## Zn8CuRh2 (space group No. 155)
ML-r²SCAN results
interband ε2 (2 eV): 15

## Ga5Ni2Ce4 (space group No. 10)
ML-r²SCAN results
interband ε2 (2 eV): 19